Estimates, from a fitted model

# ML-estimated highest phonon frequency [cm⁻¹]; ML-estimated thermal conductivity [W/(m K)]; ML-estimated melting point [K]; ML-estimated bulk modulus B [GPa]; ML-estimated Young's modulus [gigapascals]
Ba₂Se₆TeZn = 250, 0.56, 1065, 34.3, 46
FeLaLi₄O₁₃Te₄ = 800, 1.40, 1041, 57, 73
NiO₅Sn₂ = 760, 11.3, 1998, 185, 220
Ag₆Fe₃Ge₃S₁₄W = 420, 0.73, 1091, 59, 54
Br₃Co = 280, 1.28, 503, 14.9, 23
Pt3Se4 = 230, 19.7, 1295, 73, 90
Ni(PF6)F = 920, 2.85, 648, 26.1, 47
SrCrSe4 = 320, 1.23, 1156, 37.6, 39
Mo₀.₇W₁.₃Se₄ = 340, 24.2, 1530, 47.6, 90
Y₀.₉₉Ti₀.₀₁H₁.₉₂ = 1200, 35.6, 1561, 83, 140
BiBr₃ClSbTe = 240, 0.344, 634, 18.9, 23
Ga₄Li₆O₁₂Zn₃ = 690, 10.2, 1717, 96, 120
CuOSe₂ = 600, 1.72, 690, 35.5, 41
Ag₄C₆O₂ = 2000, 2.21, 775, 33.2, 37
Nb3K2Cl9 = 380, 1.34, 837, 20.8, 28
Br₄S₂Ti₆ = 390, 2.39, 1470, 47.6, 78
Fe₄NaO₈P [No. 216] = 980, 3.55, 1450, 124, 110
Be0.83Zn0.17Se = 570, 15.5, 1864, 83, 120
S₃Sb = 430, 2.01, 683, 18.0, 31
InSe₈V₄ = 320, 1.86, 1390, 79, 80
BiKSe₂Te₉Tl₆ = 190, 0.337, 718, 25.1, 27
HOYb = 1200, 3.83, 1454, 76, 110
MgNNa = 500, 6.6, 1313, 75, 120
K₀.₁₀₄₅Rb₀.₀₀₅₅H₀.₁₅MnO₂.₀₅ = 1000, 3.55, 1464, 102, 120